Estimated by a model fitted to DFT

- HfO2 in Pca21, orthorhombic, complex of hafnium-site tin and nickel at an interstitial site (Sn_Hf–Ni_i): ML-predicted HSE06 hybrid DFT Eb ((Sn_Hf-Ni_i)³⁻ from Sn_Hf²⁻ + Ni_i⁻, energy cost of separating the pair) 0.46 eV
- alpha-Al2O3 in R-3c, C on Al's site next to Fe on Al's site: ML-estimated HSE06 hybrid DFT Eb ((C_Al-Fe_Al)⁰ from C_Al⁺ + Fe_Al⁻, energy cost of separating the pair) 1.3 eV
- zincblende SiC, complex of silicon-site arsenic and silicon-site phosphorus (AsSi–PSi): ML-HSE06 hybrid DFT Eb (neutral pair from neutral constituents, energy cost of separating the pair) -0.49 eV
- wurtzite GaN in P63mc, hexagonal, complex of gallium-site cadmium and gallium-site tantalum (CdGa–TaGa): estimated HSE06 hybrid DFT Eb (neutral pair from neutral constituents, energy cost of separating the pair) 3.2 eV